ML estimates for real and hypothetical materials:

Calculations on CaPdAgIn (space group P3̄m1) with ML-r2SCAN yield a density ρ of 7.0 g cm⁻³. Calculations on Y₂Sc₃Al₄Sn (space group P4̄m2) with ML-r2SCAN yield a density ρ of 4.0 g cm⁻³.